Compound; Symmetry; Functional; T_lum (film thickness 10 nm) [%]
Ba₃SrAs₈Ir₄; Cmcm, #63; ML-r2SCAN; 35.8